(11-20)-oriented rhombohedral Er2Cu12Ga5 surface (space group R-3m)
functional: an ML model of the study of adsorption in HSE06 (starting from r2SCAN+rVV10's structures)
HSE06 ΔE_ads(O): -1.7 eV

(131)-oriented orthorhombic VFeB3 surface (space group Cmcm)
functional: ML-RPBE
hydrogen adsorption energy calculated with the RPBE functional: -0.4 eV

WOsB4 (space group Pmmn), (010) surface
functional: an ML model of the study of adsorption in HSE06 (starting from r2SCAN's structures)
HSE06 ΔE_ads(H): -1.0 eV

Y6Au2S (space group P21/c), (011) surface
functional: an ML model of the study of adsorption in HSE06 (starting from r2SCAN's structures)
energy of adsorption of CH3 from the Heyd–Scuseria–Ernzerhof (HSE06) functional: -0.3 eV

In2AsSe (space group P4/mmm), (210) surface
functional: ML-RPBE
hydrogen adsorption energy calculated with the RPBE functional: 0.2 eV

(11-20)-oriented trigonal ZnInCrS4 surface (space group P3m1)
functional: an ML model of the study of adsorption in HSE06+D4 (starting from r2SCAN's structures)
adsorption energy E_ads of CO calculated using HSE06 with the D4 dispersion correction: -0.9 eV

(100)-oriented tetragonal CAl3 surface (space group I41/amd)
functional: ML-RPBE
sulfur adsorption energy calculated with the RPBE functional: -2.0 eV

(100)-oriented orthorhombic BaRh2Sn4 surface (space group Pnma)
functional: ML-RPBE
carbon adsorption energy calculated with the RPBE functional: 3.5 eV

CrCo2Ni9 (space group P4/mmm), (110) surface
functional: an ML model of the study of adsorption in HSE06 (starting from r2SCAN+rVV10's structures)
HSE06 ΔE_ads(O): -0.5 eV

V3GeCN (space group P-3m1), (10-11) surface
functional: an ML model of the study of adsorption in HSE06+D4 (starting from r2SCAN's structures)
ΔE_S* (HSE06+D4): -2.1 eV

(103)-oriented tetragonal PuLa2In2 surface (space group I4/mmm)
functional: ML-r2SCAN meta-GGA
ΔE_NH3* (r2SCAN): -0.9 eV

Rh3GaGe2 (space group Cmmm), (010) surface
functional: ML-r2SCAN meta-GGA
DFT-r2SCAN adsorption energy of atomic fluorine: -0.3 eV

La3Pd7Si4 (space group C2/m), (010) surface
functional: an ML model of the study of adsorption in HSE06 (starting from r2SCAN+rVV10's structures)
HSE06 ΔE_ads(O): -1.8 eV

(101)-oriented tetragonal Pm3Nb2N6 surface (space group I4/mmm)
functional: ML-RPBE
ΔE_ads(COOH) at the RPBE level: -1.7 eV

(01-11)-oriented trigonal Mg2PtB3 surface (space group P-3m1)
functional: ML-r2SCAN meta-GGA
DFT-r2SCAN adsorption energy of atomic hydrogen: -0.8 eV

CaNiPb3 (space group Cmmm), (010) surface
functional: an ML model of the study of adsorption in HSE06 (starting from r2SCAN's structures)
HSE06 ΔE_ads(O): 0.2 eV